Crystal; Symmetry; Theory; Direct absorption onset at α = 1 μm⁻¹ [eV]
Sr3(PSe4)(PO4); P-1; ML-r²SCAN shifted to the HSE06 gap; 2.90
Ge2P2Sr; No. 105; ML-r²SCAN+rVV10 shifted to the HSE06 gap; 1.94